amorphous 36.1Y2O3-42.2SiO2-21.8CaO (mol%) was studied in ML-DFT-r2SCAN (remark: a learned potential made the glass), where its formation energy per atom equals -3.47 eV per atom. Within ML-r2SCAN+rVV10 with HSE06 band edges, gold incorporated on the mercury sublattice (Au_Hg) in orthorhombic HgCd3Se4 (mercury cadmium selenide) (Pmn2_1) (remark: further charges may be stable) is found to have a transition level ε(0/-1) measured from the VBM of 0.62 eV. Within ML-DFT-r2SCAN, monoclinic BiO5PbSb(310) (C2/m) is found to have a surface energy per unit area of 0.45 J/m². monoclinic AgHfO7Si2 (C2) was studied in ML-DFT-HSE06, where its electronic dielectric constant equals 3.87. a-Si0.63Ta0.24Y0.13O1.251N0.536 was studied in an ML model of a learned potential, where its density equals 4.36 g/cm3. Within ML-r2SCAN with HSE06 band edges, LaPt5 on AlGaSb2(001) (remark: this method failed a lab check) is found to have an Ec − EF at the interface of 0.48 eV. Within ML-DFT-r2SCAN, Co78Mo9Sc13 metallic glass (remark: a learned potential made the glass; the modulus is about 15% above a fully relaxed glass's) is found to have a modulus of elasticity of 134 GPa. Within ML-DD-RSH-CAM, oxygen incorporated on the arsenic sublattice (O_As) in orthorhombic As4CaCdMgNa4Zn (Pmc2_1) (remark: further charges may be stable) is found to have a transition level ε(+1/0) measured from the VBM of 1.13 eV. Within ML-DFT-r2SCAN, indium in palladium at 850 K is found to have a ΔG_seg at grain boundaries of -0.09 eV. Within ML-DFT-r2SCAN, hexagonal LaYGe (lanthanum yttrium germanide) (P-6m2) is found to have an estimated band gap Eg of 0.00 eV. Interstitial O in Gd10Mo3O24 (C2) (in the growth that favours it most) was studied in ML-r2SCAN with HSE06 band edges (remark: further charges may be stable), where its formation energy for EF in the middle of the band gap equals 1.73 eV. Within ML-r2SCAN+rVV10, orthorhombic BrCuP4Se3 (Cmce) is found to have an effective mass of electrons of 1.28 m_e. Within ML-r2SCAN+rVV10, YMgPSe (Cmmm) is found to have a shear modulus μ of 47.0 GPa. Palladium vacancy diffusion in monoclinic Ba6Pd5O15 (barium palladium oxide) (C2) (ion charge: 2, path: the easiest) was studied in ML-r2SCAN on a learned potential's paths, where its migration energy barrier equals 1.97 eV. Within ML-r2SCAN+rVV10 with HSE06 band edges, orthorhombic Ca2Ge(001)/orthorhombic BaZnOS(011) is found to have a VBO (Ca2Ge − BaZnOS) of 2.45 eV. Within ML-HSE06 + SOC, Hg0.5625Zn0.4375S0.3125Te0.6875/Hg0.1875Mg0.8125Se on GaSb(001) (remark: this method failed a lab check) is found to have a VBO (Hg0.5625Zn0.4375S0.3125Te0.6875 − Hg0.1875Mg0.8125Se) of 1.14 eV. orthorhombic Na9Ca2Al6P13 (sodium calcium aluminum phosphide) (Cmcm) was studied in ML-DFT-r2SCAN, where its hole mass equals 0.97 m_e. Within ML-DFT-r2SCAN, OsGa/Al2O3 (remark: a learned potential made the glass) is found to have a work per unit area to separate the interface without relaxation of 0.85 J/m². Within ML-r2SCAN+rVV10 with HSE06 band edges, tetragonal InGaSb2(100) [zincblende (110)]/cubic CaF2(111) is found to have a VBO (InGaSb2 − CaF2) of 5.75 eV. hexagonal CCuGa3Ge4 (P6_3/mmc) was studied in ML-DFT-r2SCAN (remark: without LO-TO splitting), where its highest Γ-point phonon frequency equals 728 1/cm. Within ML-DFT-r2SCAN, BeIn2Te4 (I-4) is found to have an effective mass of electrons of 0.33 m_e. InTiO3 (R-3) was studied in ML-r2SCANh (remark: without LO-TO splitting), where its highest Γ-point phonon frequency equals 682 1/cm. hexagonal As3Ge3S3SeW2 (P-6) was studied in ML-r2SCAN+D4, where its shear modulus μ equals 24.6 GPa. Within ML-DFT-HSE06, the (11-20) surface plane of hexagonal Rb2NaInF6 (rubidium sodium indium fluoride) (P6_3/m) (from the bulk band edges) is found to have an ionization potential (IP) of 9.93 eV. amorphous Si45Al40Ti15 oxide was studied in ML-r2SCAN+rVV10 (remark: a learned potential made the glass), where its formation energy per atom equals -3.08 eV per atom. Within ML-r2SCAN+rVV10 with HSE06 band edges, TiSi2-type RuAl2(101)/cubic Y2O3(110) is found to have a VBO (RuAl2 − Y2O3) of 4.22 eV. Within ML-r2SCAN+rVV10, hexagonal H3O6Sr2Ti(10-10) (P-62m) is found to have a surface energy per unit area of 0.65 J/m². amorphous 38.4Li2O-55.1GeO2-6.5Ta2O5 (mol%) was studied in ML-DFT-r2SCAN (remark: a learned potential made the glass), where its ε(0) equals 9.9. Interstitial oxygen (O_i) in monoclinic GeMg3Ni3O8 (P2_1/m) was studied in ML-DFT-HSE06 (remark: further charges may be stable), where its transition level ε(+1/0) measured from the VBM equals 0.63 eV. Within ML-DFT-r2SCAN, orthorhombic Br2I29K24LiMnSb6 (Fmm2) is found to have an estimated band gap Eg of 1.47 eV. orthorhombic InPO4(011) with an orthorhombic RuGa2(010) overlayer was studied in ML-r2SCAN+rVV10 (remark: this method failed a lab check), where its work of separation equals 1.42 J/m². Within ML-DFT-r2SCAN, the (112) surface plane of tetragonal Ba2Pd7ZnAs3 (barium palladium zinc arsenide) (I-4m2) is found to have a surface energy per unit area of 0.88 J/m².